Within ML-r2SCAN, VAl (Cmmm) is found to have a 12 component of the elastic stiffness tensor in Voigt notation of 89 GPa.
ScAg₄Hf (P4/mmm, #123) was studied in ML-r2SCAN, where its 12 component of the elastic stiffness tensor in Voigt notation equals 115 GPa.
Within ML-r2SCAN, Al2Ir2O7 (Fd-3m) is found to have a 12 component of the elastic stiffness tensor in Voigt notation of 169 GPa.
Sc4TiSnB8 (P21/c) was studied in ML-r2SCAN, where its 12 component of the elastic stiffness tensor in Voigt notation equals 64 GPa.
Ti₄Sb (Imma, #74) was studied in ML-r2SCAN, where its 12 component of the elastic stiffness tensor in Voigt notation equals 85 GPa.
YRh₄Mg₃ (R-3m, #166) was studied in ML-r2SCAN, where its 12 component of the elastic stiffness tensor in Voigt notation equals 89 GPa.
NiCu₂Ga₃ (Cmcm, #63) was studied in ML-r2SCAN, where its 12 component of the elastic stiffness tensor in Voigt notation equals 97 GPa.
Within ML-r2SCAN, Mn₃FeNi₂Ge₃ (P-62m, #189) is found to have a 12 component of the elastic stiffness tensor in Voigt notation of 99 GPa.
Pd₄Ni₃ (P-1, #2) was studied in ML-r2SCAN, where its 12 component of the elastic stiffness tensor in Voigt notation equals 145 GPa.
Within ML-r2SCAN, Po₂As₃Ir₃Se₄S₃ (P2₁/m, #11) is found to have a 12 component of the elastic stiffness tensor in Voigt notation of 43 GPa.
Within ML-r2SCAN, Cs₃ReO₂(SeN)₄ (P-1, #2) is found to have a 12 component of the elastic stiffness tensor in Voigt notation of 10 GPa.
Within ML-r2SCAN+U, CsCrUO6 (P21/c) is found to have a 12 component of the elastic stiffness tensor in Voigt notation of 26 GPa.
Ca₉Nb₂Ir₄O₂₇ (P2₁, #4) was studied in ML-r2SCAN, where its 12 component of the elastic stiffness tensor in Voigt notation equals 76 GPa.
SrAl₃ (R-3m, #166) was studied in ML-r2SCAN, where its 12 component of the elastic stiffness tensor in Voigt notation equals 30 GPa.
Within ML-r2SCAN, CaSi(BO3)2 (C2/c) is found to have a 12 component of the elastic stiffness tensor in Voigt notation of 98 GPa.
Within ML-r2SCAN, PrNi₅Sb₇ (P-6, #174) is found to have a 12 component of the elastic stiffness tensor in Voigt notation of 72 GPa.
Co(IO₃)(OH) (Pnma, #62) was studied in ML-r2SCAN+rVV10, where its 12 component of the elastic stiffness tensor in Voigt notation equals 28 GPa.
Within ML-r2SCAN+rVV10, Ni₅GeTi₂ (I4/mmm, #139) is found to have a 12 component of the elastic stiffness tensor in Voigt notation of 153 GPa.
Mn (P4₁32, #213) was studied in ML-r2SCAN, where its 12 component of the elastic stiffness tensor in Voigt notation equals 19 GPa.
Within ML-r2SCAN, MgMoGe₄ (F-43m, #216) is found to have a 12 component of the elastic stiffness tensor in Voigt notation of 61 GPa.
Within ML-r2SCAN, LaNi₂P₂ (I4/mmm, #139) is found to have a 12 component of the elastic stiffness tensor in Voigt notation of 53 GPa.
Within ML-r2SCAN, TiRuPtAl (I-4m2, #119) is found to have a 12 component of the elastic stiffness tensor in Voigt notation of 172 GPa.
Within ML-r2SCAN, SrCu₂S₃ (Immm, #71) is found to have a 12 component of the elastic stiffness tensor in Voigt notation of 44 GPa.
GdPd (Cmcm, #63) was studied in ML-r2SCAN, where its 12 component of the elastic stiffness tensor in Voigt notation equals 66 GPa.